Learned estimates of DFT results for materials that may not exist

cubic Lu3Zr3Mn2Ru4 (space group #225) | ML-r2SCAN meta-GGA | imaginary part of the interband dielectric function at 3 eV: 16
HfNb8 (space group I4/mmm) | ML-r2SCAN meta-GGA | 44 component of the elastic stiffness tensor in Voigt notation: 16 GPa
HoFeMn (space group Imma) | ML-r2SCAN meta-GGA (remark: 4f moments left out) | abs((N_↑ − N_↓)/(N_↑ + N_↓)) at EF: 15 %
delafossite CuCrO2(1-102) with a marcasite-type CuSe2(010) overlayer, lattice match 2 | ML-r2SCAN+rVV10 with HSE06 band edges (remark: this method failed a lab check) | p-type Schottky barrier: 1.0 eV
monoclinic LiBiBr4 (space group #13) | ML-r2SCAN meta-GGA | volume per atom: 31 Å³ per atom
Fe2ScSbO5 (space group P21/m) | ML-HSE06+D3 | ferromagnetic stabilization energy relative to the lowest competing magnetic order: -53 meV per magnetic atom
Na2Hg2PdF8 (space group Pc) | ML-r2SCAN meta-GGA | ionic dielectric constant: 5
tetragonal Sc5Se4S (space group #139) | ML-r2SCAN+rVV10 | transverse acoustic velocity: 3.2 km/s
AgCd(BF4)F2 (space group P1) | ML-r2SCAN meta-GGA | max. longitudinal piezo voltage constant g: 240 mV m/N
Sr2Cu3CaSb4 (space group P-4m2) | ML-r2SCAN meta-GGA | luminous transmittance T_lum for a 10 nm thin film: 34 %
triclinic VTi2Zn (space group #1) | ML-r2SCAN meta-GGA | spectral reflectance R(λ) at 650 nm: 56 %
monoclinic Zr2Ni4Pt (space group #12) | ML-r2SCAN meta-GGA | mean interband ε″ (800–2500 nm): 43
triclinic TiV2O6 (space group #1) | ML-r2SCAN+U | ferromagnetic stabilization energy relative to the lowest competing magnetic order: -1 meV per magnetic atom
cubic Zn2Ta2O7 (space group #227) | ML-r2SCAN meta-GGA | electron effective mass including polaronic renormalisation: 0.8 m0
tetragonal BaAlSi (space group #129) | ML-r2SCAN meta-GGA | A^U: 1.3
monoclinic CsNiAs2O6 (space group #15) | ML-r2SCAN + SOC | conduction-band spin splitting: 0 meV
monoclinic Na2CaThSe4 (space group #10) | ML-HSE06 hybrid DFT | normal-incidence reflectance below the band gap: 0.15
tetragonal KSnSb (space group #129), Te substituting for Sb | ML-r2SCAN+rVV10 with HSE06 band edges (remark: further charges may be stable) | (0/-1) CTL below the CBM: 0.1 eV
hexagonal YAlSi (space group #194) | ML-r2SCAN meta-GGA | ħω of the lowest plasmon: 15 eV
Mg2SnTe4 (space group I-42m) | ML-r2SCAN+rVV10 shifted to the HSE06 gap | refractive index n (λ → ∞): 2.6
Ru(0001) deposited on Ta-terminated Ta2N(0001) | ML-r2SCAN+rVV10 | separation between the metal and substrate slabs: 2.2 Å
triclinic Ba2HgB6S7O5 (space group #2) | ML-r2SCAN meta-GGA | bandgap (r2SCAN, SOC not included): 2.6 eV
tetragonal Mg3PAu12 (space group #123) | ML-r2SCAN meta-GGA | volume-normalised absorption cross-section of a small spherical particle in water over 700–1350 nm: 2.9 μm²/μm³
FeTi36Te35 (space group I422), at 300 K | ML-r2SCAN+rVV10 | coherence contribution to lattice thermal conductivity in percent: 9